Machine-learning estimates, not calculations

Formula  Method  Remark  Separation work [J/m2]
TaMoN (001) [P4/nmm] deposited on MgB4 (100) [Pnma]  ML-predicted r2SCAN+rVV10  this method failed a lab check: work of separation  1.19